At the ML-r2SCAN+rVV10 level, amorphous Hf52Nb40La8 oxide (remark: a learned potential made the glass) shows a Young's modulus of elasticity of 109 GPa.